Estimates for ideal, clean interfaces

Compound	Method	Remark	Work of separation [J/m2]
Fm-3m NiSi2(111) on Fm-3m CaTe(100)	surrogate r2SCAN+rVV10	this method failed a lab check: work of separation	0.6